{"compound": "melt-quenched amorphous AlN (atomic ratio Al:N = 97:3, mass density 2.326 g cm⁻³)", "method": "ML-DFT-r2SCAN", "remark": "a learned potential made the glass", "static dielectric constant": 16.1}